Surrogate-model predictions

carbon (space group Fd-3m, No. 227), lithium interstitial adjacent to the hydrogen interstitial
functional: surrogate DFT-HSE06
complex binding energy for H_i⁻¹ + Li_i⁺¹ → (H_i-Li_i)⁰ (> 0 is attractive): 3.09 eV

wurtzite zinc monoxide, scandium incorporated on the zinc sublattice adjacent to fluorine incorporated on the oxygen sublattice
functional: ML-DFT-HSE06
complex binding energy for F_O⁺¹ + Sc_Zn⁺¹ → (F_O-Sc_Zn)⁺² (> 0 is attractive): -0.66 eV

monoclinic zirconium(IV) oxide (space group P21/c, No. 14), manganese interstitial adjacent to nickel incorporated on the zirconium sublattice
functional: ML-DFT-HSE06
complex binding energy for Ni_Zr⁰ + Mn_i⁺³ → (Ni_Zr-Mn_i)⁺³ (> 0 is attractive): 1.51 eV

A-type lanthanum sesquioxide, tantalum incorporated on the lanthanum sublattice adjacent to hafnium incorporated on the lanthanum sublattice
functional: ML-predicted DFT-HSE06
complex binding energy for Hf_La⁻¹ + Ta_La⁰ → (Hf_La-Ta_La)⁻¹ (> 0 is attractive): 0.5 eV

cubic BAs (space group F-43m), Li on B's site next to Y on B's site
functional: surrogate DFT-HSE06
complex binding energy for neutral defects (> 0 is attractive): 0.72 eV

gallium(III) antimonide-I, yttrium incorporated on the gallium sublattice adjacent to nitrogen incorporated on the antimony sublattice
functional: ML-DFT-HSE06
complex binding energy for N_Sb⁰ + Y_Ga⁰ → (N_Sb-Y_Ga)⁰ (> 0 is attractive): 0.73 eV

low quartz (silicon(IV) oxide), lithium interstitial adjacent to carbon incorporated on the oxygen sublattice
functional: surrogate DFT-HSE06
complex binding energy for E_F at midgap (> 0 is attractive): 0.57 eV

wurtzite gallium mononitride, manganese incorporated on the gallium sublattice adjacent to manganese incorporated on the gallium sublattice
functional: ML-estimated DFT-HSE06
complex binding energy for Mn_Ga⁻¹ + Mn_Ga⁻¹ → (Mn_Ga-Mn_Ga)⁻² (> 0 is attractive): -0.23 eV

c-elemental silicon, vanadium interstitial adjacent to a substitutional platinum atom
functional: ML-estimated DFT-HSE06
complex binding energy for E_F at midgap (> 0 is attractive): 1.24 eV

rutile tin(IV) oxide, tungsten incorporated on the tin sublattice adjacent to silicon incorporated on the tin sublattice
functional: ML-DFT-HSE06
complex binding energy for neutral defects (> 0 is attractive): 0.14 eV

zinc-blende AlAs (space group F-43m), C on Al's site next to Na on Al's site
functional: ML-predicted DFT-HSE06
complex binding energy for neutral defects (> 0 is attractive): 2.23 eV

theta-aluminum(III) oxide, silicon incorporated on the aluminum sublattice adjacent to lanthanum incorporated on the aluminum sublattice
functional: estimated DFT-HSE06
complex binding energy for La_Al⁰ + Si_Al⁻¹ → (La_Al-Si_Al)⁻¹ (> 0 is attractive): 0.6 eV

sinoite (disilicon dinitride oxide), hydrogen interstitial adjacent to hafnium incorporated on the silicon sublattice
functional: surrogate DFT-HSE06
complex binding energy for neutral defects (> 0 is attractive): 0.45 eV

rutile titanium(IV) oxide (space group P42/mnm, No. 136), sulfur incorporated on the oxygen sublattice adjacent to carbon incorporated on the oxygen sublattice
functional: ML-DFT-HSE06
complex binding energy for C_O⁺⁴ + S_O⁰ → (C_O-S_O)⁺⁴ (> 0 is attractive): 0.59 eV

HfZrO4 (space group Pc), Cd on Zr's site next to Zn on Zr's site, an ordered alloy
functional: ML-predicted DFT-HSE06
complex binding energy for Cd_Zr⁰ + Zn_Zr⁰ → (Cd_Zr-Zn_Zr)⁰ (> 0 is attractive): 1 eV

4H-carborundum, nitrogen interstitial adjacent to beryllium incorporated on the silicon sublattice
functional: ML-predicted DFT-HSE06
complex binding energy for Be_Si⁰ + N_i⁺¹ → (Be_Si-N_i)⁺¹ (> 0 is attractive): 3.28 eV

cubic yttrium sesquioxide, zinc incorporated on the yttrium sublattice adjacent to phosphorus incorporated on the yttrium sublattice
functional: ML-predicted DFT-HSE06
complex binding energy for P_Y⁺² + Zn_Y⁰ → (P_Y-Zn_Y)⁺² (> 0 is attractive): 0.9 eV

2H-WSe2 (space group P63/mmc), Ca on W's site next to Zr on W's site
functional: ML-DFT-HSE06
complex binding energy for E_F at the CBM (> 0 is attractive): -1.48 eV

h-boron nitride (space group P63/mmc, No. 194), antimony incorporated on the boron sublattice adjacent to beryllium incorporated on the boron sublattice
functional: surrogate DFT-HSE06
complex binding energy for neutral defects (> 0 is attractive): 3.03 eV

zinc-blende indium monophosphide (space group F-43m, No. 216), tellurium incorporated on the phosphorus sublattice adjacent to cadmium incorporated on the indium sublattice
functional: surrogate DFT-HSE06
complex binding energy for neutral defects (> 0 is attractive): 1.83 eV

cubic Sc2O3 (space group Ia-3), C on Sc's site next to Y on Sc's site
functional: ML-DFT-HSE06
complex binding energy for C_Sc⁻⁴ + Y_Sc⁰ → (C_Sc-Y_Sc)⁻⁴ (> 0 is attractive): 0.66 eV

beta-gallium sesquioxide, gallium divacancy
functional: ML-predicted DFT-HSE06
complex binding energy for neutral defects (> 0 is attractive): 1.65 eV

monoclinic hafnium(IV) oxide, niobium incorporated on the hafnium sublattice adjacent to fluorine incorporated on the oxygen sublattice
functional: ML-DFT-HSE06
complex binding energy for neutral defects (> 0 is attractive): 1.45 eV

zircon-type hafnium(IV) silicate, lanthanum incorporated on the hafnium sublattice adjacent to gallium incorporated on the silicon sublattice
functional: surrogate DFT-HSE06
complex binding energy for E_F at midgap (> 0 is attractive): -0.4 eV